## Sn8H8Cu2N8 (P21/c), Sn monovacancy (V_Sn)
ML-r²SCAN+rVV10 with HSE06 band edges results
remark: further charges may be stable
transition level above valence band (0/-1): 0.45 eV

## In2GeTe (I-42d), Fe on In's site
ML-HSE06 results
remark: further charges may be stable
transition level above valence band (0/-1): 0.28 eV